Estimates for ideal, clean interfaces

Calculations on Pm-3m RuAl(110) on Cmcm V2B3(010) with ML-predicted r2SCAN+rVV10 yield a work of interfacial separation of 4.9 J/m^2.